CrLiC (space group P63/mmc)
functional: ML-DFT (r2SCAN)
bulk resistivity at room temperature: 29.8 uOhm cm

Hf3Cu2Al7 intermetallic (space group R-3m, rhombohedral)
functional: ML-DFT (r2SCAN)
bulk resistivity at room temperature: 25.2 uOhm cm

Ce2FeIr3 intermetallic (space group R-3m, rhombohedral)
functional: ML-DFT (r2SCAN)
bulk resistivity at room temperature: 54 uOhm cm

TiGeY4 (space group I4/mmm, tetragonal)
functional: ML-DFT (r2SCAN)
bulk resistivity at room temperature: 136 uOhm cm